# ML estimates for possibly hypothetical materials (not calculations)

glassy Co92Ta8
functional: ML-DFT-r2SCAN
remark: a learned potential made the glass
per-atom formation energy: 0.09 eV/atom

GaN(0001) with an Ag3Sn overlayer
functional: ML-r2SCAN with HSE06 band edges
remark: this method failed a lab check
n-type Schottky barrier: 0.79 eV

Ir1 V3 (Pmm2)
functional: ML-DFT-PBEsol
ρ(300 K): 16.7 micro-ohm cm

Cu2 Na2 O6 Po1 (C2/m)
functional: ML-DFT-r2SCAN
bulk elastic modulus: 67 GPa